Approximate values from a learned model for materials that may not exist (not calculations)

crystal  method  remark  n-type barrier height [eV]
P63/mmc C(0001) on P-4m2 AlGaAs2(100) [zincblende (110)]  ML-r²SCAN+rVV10 with HSE06 band edges  this method failed a lab check  0.8